{"formula": "Cu(111)–S-terminated Ti2SC(0001) (211 MAX structure) interface", "xc": "ML-r2SCAN+rVV10", "spacing [Å]": 2.12}
{"formula": "Pb(111)–Na2O(110) (antifluorite structure) interface", "xc": "ML-r2SCAN+rVV10", "spacing [Å]": 2.67}
{"formula": "TiAl(101) on SnO2(101) (rutile structure)", "xc": "ML-r2SCAN+rVV10", "spacing [Å]": 1.05}
{"formula": "Rh(111)–CaMoO4(001) (scheelite structure) interface", "xc": "ML-r2SCAN+rVV10", "spacing [Å]": 2.00}
{"formula": "Ru(0001) on B-ended VB2(0001) (aluminium diboride structure)", "xc": "ML-r2SCAN+rVV10", "spacing [Å]": 1.88}
{"formula": "Ni(001) on Li3PO4(110) (lithiophosphate structure)", "xc": "ML-r2SCAN+rVV10", "spacing [Å]": 2.14}
{"formula": "Rh(111) on ZnO(11−20) (wurtzite structure)", "xc": "ML-r2SCAN+rVV10", "spacing [Å]": 2.07}
{"formula": "Cr(110)–La2O3(0001) (A-type sesquioxide structure) interface", "xc": "ML-r2SCAN+rVV10", "spacing [Å]": 1.36}
{"formula": "K(110)–ZrO2(101) (tetragonal zirconia structure) interface", "xc": "ML-r2SCAN+rVV10", "spacing [Å]": 2.29}
{"formula": "Pd(111)–Al-terminated Ti2AlN(0001) (211 MAX structure) interface", "xc": "ML-r2SCAN+rVV10", "spacing [Å]": 2.01}
{"formula": "Ir(111)–Mo2C(101) (ζ-Fe2N structure) interface", "xc": "ML-r2SCAN+rVV10", "spacing [Å]": 1.91}
{"formula": "Fe(110)–Ga-terminated Ti2GaC(0001) (211 MAX structure) interface", "xc": "ML-r2SCAN+rVV10", "spacing [Å]": 2.05}
{"formula": "Be(0001)–CeO2(111) (fluorite structure) interface", "xc": "ML-r2SCAN+rVV10", "spacing [Å]": 1.50}
{"formula": "W(110)–TaC(110) (rock salt structure) interface", "xc": "ML-r2SCAN+rVV10", "spacing [Å]": 1.97}
{"formula": "Rh(001)–Ti-terminated Ti2SC(0001) (211 MAX structure) interface", "xc": "ML-r2SCAN+rVV10", "spacing [Å]": 2.11}
{"formula": "TiN(001)–PtSi(210) (MnP structure) interface", "xc": "ML-r2SCAN+rVV10", "spacing [Å]": 1.92}
{"formula": "Au(111) on WSi2(001) (molybdenum disilicide structure)", "xc": "ML-r2SCAN+rVV10", "spacing [Å]": 2.05}
{"formula": "K(110) on W2C(111) (ζ-Fe2N structure)", "xc": "ML-r2SCAN+rVV10", "spacing [Å]": 2.00}
{"formula": "Pt(001)–N-terminated Ta2N(−12−11) (ε-Fe2N structure) interface", "xc": "ML-r2SCAN+rVV10", "spacing [Å]": 1.34}
{"formula": "Ag(001) on SrF2(111) (fluorite structure)", "xc": "ML-r2SCAN+rVV10", "spacing [Å]": 2.59}
{"formula": "Mg(0001) on WO3(−101) (monoclinic tungsten trioxide structure)", "xc": "ML-r2SCAN+rVV10", "spacing [Å]": 0.88}
{"formula": "Sb(0001) on SnO2(110) (rutile structure)", "xc": "ML-r2SCAN+rVV10", "spacing [Å]": 1.94}
{"formula": "Ba(110)–BiOCl(001) (matlockite structure) interface", "xc": "ML-r2SCAN+rVV10", "spacing [Å]": 2.28}
{"formula": "Fe(110)–NaF(110) (rock salt structure) interface", "xc": "ML-r2SCAN+rVV10", "spacing [Å]": 2.37}
{"formula": "Au(001)–Y2Si2O7(110) (thortveitite structure) interface", "xc": "ML-r2SCAN+rVV10", "spacing [Å]": 2.34}
{"formula": "Pd(111)–KBr(110) (rock salt structure) interface", "xc": "ML-r2SCAN+rVV10", "spacing [Å]": 2.63}
{"formula": "TiN(001) on Sc-ended ScB2(11−21) (aluminium diboride structure)", "xc": "ML-r2SCAN+rVV10", "spacing [Å]": 1.95}
{"formula": "K(110)–SrF2(111) (fluorite structure) interface", "xc": "ML-r2SCAN+rVV10", "spacing [Å]": 2.65}
{"formula": "Tl(0001)–KBr(001) (rock salt structure) interface", "xc": "ML-r2SCAN+rVV10", "spacing [Å]": 3.58}
{"formula": "Ti(0001) on SrF2(111) (fluorite structure)", "xc": "ML-r2SCAN+rVV10", "spacing [Å]": 1.88}
{"formula": "Co(0001)–BaO-terminated BaTiO3(001) (cubic perovskite structure) interface", "xc": "ML-r2SCAN+rVV10", "spacing [Å]": 3.19}
{"formula": "Al(111)–CaTiO3(100) (orthorhombic perovskite structure) interface", "xc": "ML-r2SCAN+rVV10", "spacing [Å]": 1.76}